# Properties predicted by machine learning for possibly hypothetical materials

* (01-12)-oriented ScHF2 surface in R-3m, #166, from the bulk band edges: ML-HSE06 ionization energy 7.51 eV
* (021)-oriented ZnVSiO5 surface in P-1, #2, from the bulk band edges: ML-HSE06 ionization energy 7.79 eV
* (10-14)-oriented KYS2 surface in R-3m, #166, from the bulk band edges: ML-HSE06 ionization energy 5.45 eV
* (101)-oriented CoGa2Se4 surface in I-4, #82, from the bulk band edges: ML-r²SCAN+rVV10 ionization energy 6.03 eV
* (001)-oriented MgFe2Se4 surface in P-1, #2, from the bulk band edges: ML-r²SCAN ionization energy 5.71 eV
* BaH2 in Pnma, (001) surface, from the bulk band edges: ML-r²SCAN ionization energy 4.21 eV
* (10-11)-oriented Tl2SrY6Cl18 surface in R-3, #148, from the bulk band edges: ML-HSE06 ionization energy 4.45 eV
* (100)-oriented GaCa2VO6 surface in Pnma, #62, from the bulk band edges: ML-HSE06 ionization energy 7.79 eV
* (211)-oriented Y2Mn2O7 surface in Fd-3m, #227, from the bulk band edges: ML-r²SCAN+U ionization energy 6.08 eV
* BaGeS2 in P21/c, (010) surface, from the bulk band edges: ML-r²SCAN+rVV10 ionization energy 4.15 eV
* (310)-oriented NaBa3SrSiS4 surface in I-4, #82, from the bulk band edges: ML-HSE06 ionization energy 3.57 eV
* tellurium(IV) oxide (TeO2) in C2/m, #12, (001) face, from the bulk band edges: ML-HSE06 ionization energy 6.45 eV
* (331)-oriented ordered Hg0.125Cd0.875Te surface in F-43m, #216, from the bulk band edges: ML-r²SCAN+rVV10 ionization energy 5.53 eV
* Sr3NbP3O in Pnma, (011) surface, from the bulk band edges: ML-r²SCAN+rVV10 ionization energy 3.90 eV
* (0001)-oriented Y6SeO12 surface in R-3, #148, from the bulk band edges: ML-HSE06 ionization energy 7.11 eV
* lithium beryllium silicate (Li2BeSiO4) in P21/c, #14, (001) face, from the bulk band edges: ML-HSE06 ionization energy 8.07 eV
* (011)-oriented Ba2InAlO5 surface in Imma, #74, from the bulk band edges: ML-r²SCAN ionization energy 3.66 eV
* (041)-oriented Ga2ZrO5 surface in Cmcm, #63, from the bulk band edges: ML-r²SCAN ionization energy 7.30 eV
* CdGe5Mo2O12 in P312, (11-22) surface, from the bulk band edges: ML-r²SCAN+U ionization energy 5.86 eV
* (20-3)-oriented Cs2PbSi surface in C2/m, #12, from the bulk band edges: ML-r²SCAN ionization energy 1.98 eV
* (110)-oriented NbCoSn half-Heusler surface, from the bulk band edges: ML-r²SCAN ionization energy 4.83 eV
* LaNF in C2/m, (11-1) surface, from the bulk band edges: ML-HSE06 ionization energy 4.04 eV
* bismuth calcium niobate (CaBi2Nb2O9) in Aea2, #41, (010) face, from the bulk band edges: ML-HSE06 ionization energy 7.58 eV
* (10-1)-oriented C14H14CdN2O5 surface in P-1, #2, from the bulk band edges: ML-HSE06 ionization energy 6.51 eV